Machine-learning estimates, not calculations

Q: What does surrogate r²SCAN+rVV10 give for Fm-3m PbS(110) on I-4 BAsO4(100)?
A: The work of separation is 0.34 J/m².

Q: What does surrogate r²SCAN+rVV10 give for PdSi(011) (Pnma) on top of Ir(100) (Fm-3m)?
A: The work of separation is 4.48 J/m².

Task: estimate the surrogate r²SCAN+rVV10 result for Ta2Te3(20-1) (C2/m) on top of TaN(100) (Fm-3m).
Answer: work of separation 1.11 J/m²

Task: estimate the surrogate r²SCAN+rVV10 result for MgS(100) (Fm-3m) on top of SrSnO3(101) (Pnma).
Answer: work of separation 0.96 J/m²

Task: estimate the surrogate r²SCAN+rVV10 result for DyH2(110) (Fm-3m) on top of Ac(100) (Fm-3m).
Answer: work of separation 1.24 J/m²

Task: estimate the surrogate r²SCAN+rVV10 result for Bi2OS2(001) (P4/nmm) on top of Ba2TiO4(001) (P21/c).
Answer: work of separation 0.55 J/m²

Task: estimate the surrogate r²SCAN+rVV10 result for Pm-3m YPd3(111) on P-62m Pd2Ge(11-21).
Answer: work of separation 2.99 J/m²

Q: What does surrogate r²SCAN+rVV10 give for SrHfO3(010) (Pnma) on top of CaZn2As2(10-11) (P-3m1)?
A: The work of separation is 1.05 J/m².

Task: estimate the surrogate r²SCAN+rVV10 result for Hf5Ge3(10-10) (P63/mcm) on top of YF3(010) (Pnma) (remark: this method failed a lab check: work of separation).
Answer: work of separation 1.23 J/m²

Task: estimate the surrogate r²SCAN+rVV10 result for Cu6Sn5(001) (C2/c) on top of RbF(100) (Fm-3m) (remark: this method failed a lab check: work of separation).
Answer: work of separation 0.37 J/m²

Q: What does surrogate r²SCAN+rVV10 give for YSi2(10-10) (P6/mmm) on top of MnO2(100) (P42/mnm) (remark: this method failed a lab check: work of separation)?
A: The work of separation is 1.81 J/m².

Q: What does surrogate r²SCAN+rVV10 give for the La(111)/Si2N2O(110) (sinoite structure) interface (remark: this method failed its lab check)?
A: The work of separation is 2.6 J/m².

Q: What does surrogate r²SCAN+rVV10 give for the Pt(001)/Li3PO4(110) (lithiophosphate structure) interface (remark: this method failed a lab check: a work of adhesion's change between two substrates)?
A: The work of separation is 0.65 J/m².

Task: estimate the surrogate r²SCAN+rVV10 result for the La(111)/LiGaO2(010) (β-NaFeO2 structure) interface (remark: this method failed a lab check: a work of adhesion's change between two substrates).
Answer: work of separation 2.28 J/m²

Task: estimate the surrogate r²SCAN+rVV10 result for SiS2(010) (Ibam) on top of Bi2SiO5(100) (Cmc21).
Answer: work of separation 0.32 J/m²

Task: estimate the surrogate r²SCAN+rVV10 result for Bi2MgO6(101) (P42/mnm) on top of LaCrO3(110) (Pnma).
Answer: work of separation 2.24 J/m²

Task: estimate the surrogate r²SCAN+rVV10 result for WB(001) (I41/amd) on top of TmNiSb(100) (F-43m) (remark: this method failed a lab check: work of separation).
Answer: work of separation 2.76 J/m²

Q: What does surrogate r²SCAN+rVV10 give for P21/m HfTe3(001) on C2/m Ti8Se3(001)?
A: The work of separation is 1.74 J/m².

Q: What does surrogate r²SCAN+rVV10 give for Sc5Ge3(0001) (P63/mcm) on top of AlP(111)B (F-43m) (remark: this method failed a lab check: work of separation)?
A: The work of separation is 2.44 J/m².

Q: What does surrogate r²SCAN+rVV10 give for Ag(110) (Fm-3m) on top of Nd2O2Se(0001) (P-3m1) (remark: this method failed a lab check: work of separation)?
A: The work of separation is 0.86 J/m².

Task: estimate the surrogate r²SCAN+rVV10 result for Pm-3m HoRh(111) on P4/nmm LaOCl(001) (remark: this method failed a lab check: work of separation).
Answer: work of separation 0.76 J/m²

Task: estimate the surrogate r²SCAN+rVV10 result for I4/mcm W2B(001) on Fd-3m HfW2(100).
Answer: work of separation 6.54 J/m²

Task: estimate the surrogate r²SCAN+rVV10 result for R-3m PdCoO2(01-12) on I4/mcm Zr2Ni(211).
Answer: work of separation 4.45 J/m²

Task: estimate the surrogate r²SCAN+rVV10 result for CuAl2(110) (I4/mcm) on top of HfH2(112) (I4/mmm).
Answer: work of separation 2.25 J/m²

Q: What does surrogate r²SCAN+rVV10 give for HfMo2(100) (Fd-3m) on top of Si3Ge(110) (P-4m2) [diamond structure (100)] (remark: this method failed a lab check: work of separation)?
A: The work of separation is 5.16 J/m².

Q: What does surrogate r²SCAN+rVV10 give for Cu2GeTe3(010) (Imm2) on top of Sn(100) (I41/amd)?
A: The work of separation is 0.56 J/m².

Q: What does surrogate r²SCAN+rVV10 give for RuGa2(111) (Fddd) on top of DyCl3(001) (Cmcm)?
A: The work of separation is 0.48 J/m².

Task: estimate the surrogate r²SCAN+rVV10 result for P-3m1 HfTe2(0001) on R-3m CuAlO2(01-12) (remark: this method failed a lab check: work of separation).
Answer: work of separation 0.4 J/m²

Q: What does surrogate r²SCAN+rVV10 give for P6/mmm NbAu2(10-11) on Pca21 ZrO2(110) (remark: this method failed a lab check: work of separation)?
A: The work of separation is 1.9 J/m².

Task: estimate the surrogate r²SCAN+rVV10 result for Rh(110) (Fm-3m) on top of Co2FeAl(110) (Fm-3m).
Answer: work of separation 4.31 J/m²

Task: estimate the surrogate r²SCAN+rVV10 result for Fm-3m TaN(100) on Fm-3m NaBr(100) (remark: this method failed a lab check: work of separation).
Answer: work of separation 0.37 J/m²

Q: What does surrogate r²SCAN+rVV10 give for WC(10-10) (P-6m2) on top of TiGa3(001) (I4/mmm)?
A: The work of separation is 3.98 J/m².